monoclinic Mg2Cd2TeSe3 [C2, No. 5], Mg-site Li (LiMg) by ML-r2SCAN+rVV10 with HSE06 band edges (remark: further charges may be stable) -> transition level ε(+/0) measured from the VBM 0.2 eV
MgTe [F-43m], Br on Te's site by ML-hybrid DFT (HSE06) (remark: further charges may be stable) -> transition level ε(+/0) measured from the VBM 3.2 eV
Ag3Sn2Si3P6 [I-43m], Ge on P's site by ML-hybrid DFT (HSE06) (remark: further charges may be stable) -> transition level ε(+/0) measured from the VBM 0.0 eV
CsBaAsSe2S2 [C2], Hf on Ba's site by ML-hybrid DFT (HSE06) (remark: further charges may be stable) -> transition level ε(+/0) measured from the VBM 1.3 eV
rhombohedral silver tantalate [R-3c, No. 167], O-site Cl (ClO) by ML-hybrid DFT (HSE06) (remark: further charges may be stable) -> transition level ε(+/0) measured from the VBM 3.4 eV
tetragonal Zn2SnSe4 [I-4, No. 82], Zn-site Y (YZn) by ML-r2SCAN+rVV10 with HSE06 band edges (remark: further charges may be stable) -> transition level ε(+/0) measured from the VBM 1.7 eV
trigonal LiInSeS [P-3m1, No. 164], S vacancy (VS) by ML-DD-RSH-CAM (remark: further charges may be stable) -> transition level ε(+/0) measured from the VBM 1.4 eV
orthorhombic Ca2SiTe4 [Pnma, No. 62], native Te interstitial (Te_i) by ML-r2SCAN+rVV10 with HSE06 band edges (remark: further charges may be stable) -> transition level ε(+/0) measured from the VBM 0.4 eV